Machine-learning estimates (not simulated directly).

ML-r2SCAN meta-GGA run on LaSiPd7Au12 (Cm, #8) finished: predicted electronic band gap = 0.0 eV